Learned estimates of DFT results for materials that may not exist (not calculations):

1. V3Pt/AlP(001) stack: ML-r²SCAN interfacial energy γ 1.00 J m-2
2. amorphous Zr64B22Ni14: ML-r²SCAN (remark: a learned potential made the glass) energy of formation -0.23 eV atom⁻¹
3. CuGaSe7Y3 (P63, No. 173): ML-r2SCAN+rVV10 plasma frequency 1.52 eV
4. Hf2Si on β-Ga2O3(100): ML-r²SCAN interfacial energy γ -2.87 J m-2
5. IrSi/β-Ga2O3(-201) stack: ML-r²SCAN interfacial energy γ 0.62 J m-2
6. Al0.0625Ga0.9375As0.5Sb0.5/In0.5Al0.5As0.75Sb0.25 on GaAs(001): ML-HSE06 + spin-orbit coupling (remark: this method failed a lab check) ΔEc (In0.5Al0.5As0.75Sb0.25 relative to Al0.0625Ga0.9375As0.5Sb0.5) -0.17 eV
7. copper zinc tin sulfide (Pmn21), neodymium substitutional on tin, optimal growth conditions for forming the defect: ML-r2SCAN with HSE06 band edges (remark: further charges may be stable) energy of defect formation with the Fermi level at the gap centre 1.69 eV
8. In6MoO12 (R-3, No. 148), at a temperature of 300 K: ML-r²SCAN isotope-pure lattice thermal conductivity (LTC) 2.32 W/m-K
9. I-4 Ni3P(110) on R-3m Bi2Se3(0001): ML-r2SCAN+rVV10 with HSE06 band edges (remark: this method failed a lab check) Ec − EF at the interface -0.79 eV
10. YHf2N3 (P-3m1), (0001) surface: ML-r²SCAN surface energy 2.35 J m-2
11. Rh3Hf/a-ZrO2: ML-r²SCAN (remark: a learned potential made the glass; this method failed a lab check) EWF 4.39 eV
12. Li2CrO4 (lithium chromate) (R-3, No. 148): ML-r2SCAN0 total (electronic + ionic) dielectric constant 5.20
13. ferroelectric orthorhombic hafnium oxide, V_{O} defect: ML-HSE06 (remark: further charges may be stable) (+/0) donor level above the valence band 4.09 eV
14. BaMoO4 (barium molybdate) (P21/m, No. 11): ML-r2SCAN+rVV10 modulus of rigidity (G) 18.6 GPa
15. a-SnO2-ZnO-Ga2O3 (41.5 mol% ZnO and 6.4 mol% Ga2O3, balance SnO2): ML-r²SCAN (remark: a learned potential made the glass) ε(0) 14.3
16. P4/mmm CoPt(001) on P21/m HfSe3(001): ML-r2SCAN+rVV10 with HSE06 band edges (remark: this method failed a lab check) Ec − EF at the interface 0.07 eV
17. SrFeO3 (strontium ferrate(IV)) (Pm-3m, No. 221): ML-r2SCAN, quasi-harmonic to first order direction-averaged linear expansion coefficient αL(300 K) computed with the r2SCAN functional 15.5 ppm/K
18. AlC3Er3 (Pmma, No. 51), (100) surface plane: ML-r2SCAN+rVV10 E_vac − EF 3.26 eV
19. In(101) on YVO4(110) (zircon structure): ML-r2SCAN+rVV10 (remark: this method failed a lab check) work of separation (WoS) 0.42 J m-2
20. FZr2 (I4/mmm, No. 139), (102) surface plane: ML-r²SCAN E_vac − EF 3.45 eV
21. Lu2PbSe2Te2 (Pnma, No. 62), (001) surface plane: ML-r2SCAN+rVV10 ionization potential 5.04 eV
22. Ag2ZrTeO6 (C2/m): ML-r2SCAN+rVV10 formation energy per atom -1.63 eV atom⁻¹
23. amorphous Si57Zr38P5 oxide: ML-r2SCAN+rVV10 (remark: a learned potential made the glass) energy of formation -3.16 eV atom⁻¹
24. cubic perovskite lanthanum chromite, (221) surface plane: ML-r²SCAN surface energy 1.71 J m-2
25. Au18Ba3Cs2 (R-3m, No. 166): ML-r2SCAN+rVV10 formation energy per atom -0.40 eV atom⁻¹
26. BaCd3Co4Cu2O13 (C2/m, No. 12), at a temperature of 300 K: ML-r2SCAN+U isotope-pure lattice thermal conductivity (LTC) 9.5 W/m-K
27. sulvanite-type copper tantalum telluride: ML-r2SCAN+rVV10 formation energy per atom -0.31 eV atom⁻¹
28. Y2ZnGa2O7 (Pnnm): ML-r2SCAN+U incompressibility 150 GPa
29. CuMoTeO6 (P21212): ML-r2SCAN+U predicted energy gap 1.96 eV
30. SrMg2As2(0001) on top of Sb2Te2Se(0001): ML-r2SCAN+rVV10 with HSE06 band edges ΔEv (SrMg2As2 relative to Sb2Te2Se) 0.38 eV
31. Co3MnSe4 (Cm, No. 8), (10-1) surface plane: ML-r2SCAN+rVV10 surface energy 0.50 J m-2
32. amorphous Ca43B29Si28 oxide: ML-r2SCAN with HSE06's shift (remark: a learned potential made the glass; this method failed a lab check) predicted E_Tauc 6.48 eV